Estimates, from a fitted model

# ML-estimated volume per atom [Å³/atom]
GdSe0.0008S1.007O0.0142 = 21.5
AlCo3O5 = 9.74
Nb2.7Zr0.3Si = 17.09
Eu2Sn6Os3S20 = 22.0
NaO17P4Sr3 = 13.43
AuCeSi = 22.2
As4Cd7I6Rb2 (Pa-3) = 33.9